Task: estimate the ML-r²SCAN result for cubic PtIr₅Bi₅ZrS₁₆ in F4̄3m, No. 216 (remark: without LO-TO splitting).
Answer: highest Γ-point phonon frequency 393 1/cm

Task: estimate the ML-r²SCAN result for orthorhombic Co₂DyLa₂Si₄ in Cmme, No. 67.
Answer: ħω_p (r²SCAN) 2.28 eV

Q: What does an ML model of a learned potential give for amorphous Si₀.₉₈Mg₀.₀₂O₁.₉₈?
A: The mass density is 2.18 g/cm^3.

Task: estimate the ML-r2SCAN+rVV10 with HSE06 band edges result for a CoSi(110) [P2₁3] contact to LaSF(001) [P4/nmm] (remark: this method failed a lab check).
Answer: n-type SBH -0.08 eV

Task: estimate the ML-GGA-PBEsol result for hexagonal Ru₁₆Zr₃Y₅As₁₂ in P6̄2m, No. 189.
Answer: room-temperature resistivity 104 μΩ-cm

Task: estimate the ML-r2SCAN+rVV10 result for triclinic La₁₅Ca₅As₈Se₁₂ in P1̄, No. 2.
Answer: formation energy -2.09 eV atom⁻¹

Q: What does ML-r2SCAN+rVV10 with HSE06 band edges give for a substitutional nitrogen impurity at the sulfur site in orthorhombic ordered SnTe₀.₂S₀.₈ in Cmc2₁, No. 36 (remark: further charges may be stable)?
A: The acceptor level (0/−) above E_v is 0.04 eV.

Q: What does ML-r2SCAN+rVV10 give for amorphous S₀.₆₂Ge₀.₂₅Ga₀.₁₃ (remark: a learned potential made the glass)?
A: The formation energy relative to the pure elements is -0.40 eV atom⁻¹.

Q: What does ML-r2SCAN+rVV10 give for the monoclinic CuBiTeO(110) surface in P2₁/c, No. 14?
A: The VBM depth below vacuum is 4.30 eV.

Task: estimate the ML-r²SCAN result for monoclinic PdLi₂Cs₂O₄ in P2₁/m, No. 11.
Answer: hole effective mass 6.7 m_0

Q: What does ML-r²SCAN give for trigonal Au₄In₂SiZn₃ in P3m1, No. 156?
A: The plasma frequency is 6.05 eV.

Task: estimate the ML-r2SCAN+rVV10 with HSE06 band edges result for a substitutional carbon impurity at the phosphorus site in cubic ordered AlAs₀.₂₅P₀.₇₅ in P4̄3m, No. 215 (remark: further charges may be stable).
Answer: donor level (+/0) above E_v 0.01 eV

Task: estimate the ML-r2SCAN with HSE06 band edges result for V2AlC on H-terminated diamond(111) (remark: this method failed a lab check).
Answer: n-type SBH 4.86 eV

Q: What does ML-r²SCAN give for a neutral nitrogen vacancy in hexagonal Th₃CoMgN₅ in P6₃mc, No. 186 (at the N-rich extreme)?
A: The E_form is 2.58 eV.

Task: estimate the ML-r2SCAN+rVV10 result for Ca(111) [Fm3̄m]/RbO(011) [Immm] (remark: this method failed a lab check).
Answer: W_sep 0.17 J/m^2

Task: estimate the ML-r2SCAN, without spin-orbit coupling, over all directions result for cubic NiBi₂O₅ in P2₁3, No. 198.
Answer: electron band mass 1.67 m_0

Task: estimate the ML-r²SCAN result for amorphous Hf₀.₅₇Al₀.₃₂Ti₀.₁₁O₁.₈₄ (remark: a learned potential made the glass).
Answer: ε(0) 16.7

Q: What does ML-r²SCAN give for the cubic Pd₂TiO(111) surface in Fm3̄m, No. 225?
A: The surface energy per unit area is 0.91 J/m^2.

Task: estimate the ML-r2SCAN+rVV10 result for triclinic RePd₈Se₁₅ in P1, No. 1.
Answer: shear modulus 19.5 GPa

Q: What does ML-r²SCAN give for cubic Zr₄Ge₂N in Fd3̄m, No. 227?
A: The shear modulus is 65 GPa.

Task: estimate the ML-r²SCAN result for P dissolved in Mo at 600 K.
Answer: grain-boundary segregation free energy ΔG_seg -1.81 eV

Task: estimate the ML-HSE06 with spin–orbit coupling result for the interface of Al₀.₁₂₅Ga₀.₈₇₅As₀.₅₆₂₅Sb₀.₄₃₇₅ with Al₀.₃₇₅In₀.₆₂₅As on InAs(001) (remark: this method failed a lab check).
Answer: conduction band lineup (In₀.₆₂₅Al₀.₃₇₅As measured from Al₀.₁₂₅Ga₀.₈₇₅As₀.₅₆₂₅Sb₀.₄₃₇₅) -0.06 eV

Q: What does ML-r²SCAN give for a neutral strontium vacancy in orthorhombic Bi₄Rh₄Sr₃ in Immm, No. 71 (at the Sr-rich extreme)?
A: The E_form is 2.95 eV.

Task: estimate the ML-r2SCAN+rVV10 result for monoclinic Ta₃GdO₉ in C2/c, No. 15.
Answer: bulk modulus 131 GPa